Machine-learning estimates, not calculations

crystal, method, remark, work per unit area to separate the interface into two free surfaces [J/m^2]
magnesium diboride (0001) (P6/mmm) grown on rhodium(100) (Fm-3m), ML-r²SCAN+rVV10, -, 5.47
yttrium disilicide (10-10) (P6/mmm) grown on cadmium bromide (0001) (P63mc) [4H polytype], ML-r²SCAN+rVV10, this method failed a lab check: work of separation, 0.25